Surrogate-model predictions

- I4/mmm VNi3(101) on Fddd BaAu2P4(001): ML-predicted r2SCAN+rVV10 (remark: this method failed a lab check: work of separation) work of separation 3.88 J/m²
- orthorhombic CaCl2 (110) covered by body-centered cubic Nb (111): ML-predicted r2SCAN+rVV10 (remark: this method failed a lab check: work of separation) work of separation 0.82 J/m²